# Learned estimates of DFT results for real and hypothetical materials (not first-principles results)

With ML-DD-RSH-CAM, we obtain for Mg on Ga's site in Ag2Ga2S3Se (space group C2) (remark: further charges may be stable) a (−1/0) CTL above the VBM of 0.18 eV.
Calculations on glassy Hf0.44Ti0.34Si0.22O2 with ML-r2SCAN+rVV10 (remark: a learned potential made the glass) yield a per-atom formation energy of -3.40 eV/atom.